Estimated by a model fitted to DFT

Compound & Space group & Case & Method & Remark & Result \\
\hline
zircon (ZrSiO4) & - & complex of a Be substitutional on Si and Fe at an interstitial site & ML-predicted HSE06 & shallow levels aren't counted & double acceptor level (-/2-) above E_v 5.42 eV \\
rutile GeO2 & P4_2/mnm & complex of an Al substitutional on Ge and a P substitutional on O & ML-predicted HSE06 & shallow levels aren't counted & double acceptor level (-/2-) above E_v 2.76 eV \\
wurtzite GaN & P63mc & vacancy of N next to interstitial F & surrogate HSE06 & shallow levels aren't counted & transition level (2+/0) above E_v 1.19 eV \\
diamond cubic Si & - & complex of substitutional Sb and Cu at an interstitial site & ML-estimated HSE06 & shallow levels aren't counted & double donor level (2+/+) above E_v 0.63 eV \\
polar orthorhombic HfO2 & Pca2_1 & complex of a Li substitutional on Hf and Co at an interstitial site & ML-HSE06 & shallow levels aren't counted & double acceptor level (-/2-) above E_v 3.68 eV \\
rutile SnO2 & P4_2/mnm & complex of a C substitutional on O and an O vacancy defect & ML-HSE06 & shallow levels aren't counted & transition level (6+/4+) above E_v 0.98 eV \\
ordered Hf0.5Zr0.5O2 & Pc & complex of a Be substitutional on Zr and a Re substitutional on Zr, an ordered alloy & ML-estimated HSE06 & shallow levels aren't counted & transition level (3-/4-) above E_v 5.12 eV \\
wurtzite BeO & - & complex of an Y substitutional on Be and an O vacancy defect & surrogate HSE06 & shallow levels aren't counted & acceptor level (0/-) above E_v 6.92 eV \\
cubic Sc2O3 & Ia-3 & complex of an Al substitutional on Sc and vanadium at an interstitial site & ML-estimated HSE06 & shallow levels aren't counted & triple donor level (3+/2+) above E_v 2.51 eV \\
zinc-blende AlAs & - & complex of a Cl substitutional on As and a Ge substitutional on Al & surrogate HSE06 & shallow levels aren't counted & donor level (+/0) above E_v 1.97 eV \\
alpha-Al2O3 & - & complex of a S substitutional on O and a Si substitutional on O & estimated HSE06 & shallow levels aren't counted & donor level (+/0) above E_v 3.33 eV \\
ceria (CeO2) & - & complex of an As substitutional on Ce and Be at an interstitial site & ML-estimated HSE06 & shallow levels aren't counted & transition level (+/-) above E_v 2.83 eV \\
InGaZnO4 & P2/m & Ti on Ga's site next to interstitial Cr, an ordered alloy & surrogate HSE06 & shallow levels aren't counted & transition level (4+/3+) above E_v 0.83 eV \\
zinc-blende GaAs & F-43m & complex of a Nb substitutional on Ga and a P substitutional on As & ML-estimated HSE06 & shallow levels aren't counted & double donor level (2+/+) above E_v 0.31 eV \\
β-Ga2O3 & - & complex of a La substitutional on Ga and an Y substitutional on Ga & ML-estimated HSE06 & shallow levels aren't counted & donor level (+/0) above E_v 0.58 eV \\
wurtzite AlN & P6_3mc & complex of a Na substitutional on Al and a N vacancy defect & ML-estimated HSE06 & shallow levels aren't counted & double donor level (2+/+) above E_v 0.43 eV \\
h-BN & P6_3/mmc & complex of a Si substitutional on B and Li at an interstitial site & estimated HSE06 & shallow levels aren't counted & donor level (+/0) above E_v 2.53 eV \\
zinc-blende ZnS & F-43m & complex of a Nb substitutional on Zn and a Sb substitutional on Zn & estimated HSE06 & shallow levels aren't counted & double donor level (2+/+) above E_v 1.95 eV \\
low quartz (SiO2) & - & complex of an As substitutional on O and a Ga substitutional on O & surrogate HSE06 & shallow levels aren't counted & double acceptor level (-/2-) above E_v 6 eV \\
rhombohedral LaAlO3 & R-3c & Fe on La's site next to Mg on La's site & ML-predicted HSE06 & shallow levels aren't counted & transition level (3-/4-) above E_v 5.32 eV \\
hafnon (HfSiO4) & - & complex of a Cl substitutional on O and a Ga substitutional on Si & estimated HSE06 & shallow levels aren't counted & double donor level (2+/+) above E_v 0.35 eV \\
cubic Y2O3 & Ia-3 & S on O's site next to Si on Y's site & ML-estimated HSE06 & shallow levels aren't counted & transition level (+/-) above E_v 4.72 eV \\
3C-SiC & F-43m & complex of an Ag substitutional on Si and a Ga substitutional on Si & ML-predicted HSE06 & shallow levels aren't counted & double acceptor level (-/2-) above E_v 1.3 eV \\
monoclinic ZrO2 & - & complex of an As substitutional on O and an O-on-Zr antisite defect & estimated HSE06 & shallow levels aren't counted & transition level (3-/4-) above E_v 4.65 eV \\